Estimated by a model fitted to DFT

We ran surrogate DFT-HSE06 on Be_Ga-P_O in β-Ga2O3 in #12 and found that its pairing energy (positive if bound) for (Be_Ga–P_O)^4+ from Be_Ga^- + P_O^5+ is 3.37 eV.
We ran ML-predicted DFT-HSE06 on Y_Hf-O_i in polar orthorhombic HfO2 in #29 and found that its pairing energy (positive if bound) for (Y_Hf–O_i)^+ from Y_Hf^- + O_i^2+ is 0.73 eV.
When Ca_Ga-H_i in GaAs is calculated with ML-predicted DFT-HSE06, the pairing energy (positive if bound) for (Ca_Ga–H_i)^0 from Ca_Ga^- + H_i^+ is 0.79 eV.
When Li_Si-Mg_Si in beta-Si3N4 in #176 is calculated with ML-DFT-HSE06, the pairing energy (positive if bound) for (Li_Si–Mg_Si)^0 from Li_Si^0 + Mg_Si^0 is 1.73 eV.
We ran ML-DFT-HSE06 on Ge_Al-C_i in corundum (Al2O3) and found that its pairing energy (positive if bound) for neutral pair from neutral constituents is 2 eV.
We ran ML-DFT-HSE06 on Li_Ga-Na_i in GaN and found that its pairing energy (positive if bound) for (Li_Ga–Na_i)^- from Li_Ga^2- + Na_i^+ is 1.7 eV.
When N_O-Na_i in baddeleyite (ZrO2) is calculated with ML-DFT-HSE06, the pairing energy (positive if bound) for (N_O–Na_i)^3+ from N_O^2+ + Na_i^+ is -0.28 eV.
When N_B-Vac_B in h-BN is calculated with ML-predicted DFT-HSE06, the pairing energy (positive if bound) for p-type limit, EF = Ev is 2.04 eV.
When In_Si-Co_i in 3C-SiC in #216 is calculated with ML-predicted DFT-HSE06, the pairing energy (positive if bound) for neutral pair from neutral constituents is 2.58 eV.
When Cl_N-Zn_Al in AlN is calculated with estimated DFT-HSE06, the pairing energy (positive if bound) for EF = Ev + Eg/2 is 1.75 eV.
We ran ML-DFT-HSE06 on a B atom occupying a Zn lattice site next to interstitial vanadium in ZnGaInO4 in #10 (alloy with ordered site occupancy) and found that its pairing energy (positive if bound) for (B_Zn–vanadium_i)^+ from B_Zn^+ + vanadium_i^0 is 0.92 eV.
When Mg_Al-Sc_Al in rhombohedral perovskite AlLaO3 is calculated with estimated DFT-HSE06, the pairing energy (positive if bound) for p-type limit, EF = Ev is 0.16 eV.
We ran ML-DFT-HSE06 on P_As-Si_Ga in CuAu-I ordered GaInAs2 (alloy with ordered site occupancy) and found that its pairing energy (positive if bound) for neutral pair from neutral constituents is -0.01 eV.
When F_i-N_i in A-type La2O3 is calculated with ML-predicted DFT-HSE06, the pairing energy (positive if bound) for (F_i–N_i)^2+ from F_i^- + N_i^3+ is 1.24 eV.
When Cl_P-Mg_Ga in GaP is calculated with estimated DFT-HSE06, the pairing energy (positive if bound) for (Cl_P–Mg_Ga)^- from Cl_P^0 + Mg_Ga^- is 0.65 eV.
When F_i-Li_i in alpha-quartz SiO2 is calculated with ML-estimated DFT-HSE06, the pairing energy (positive if bound) for (F_i–Li_i)^+ from F_i^0 + Li_i^+ is 0.21 eV.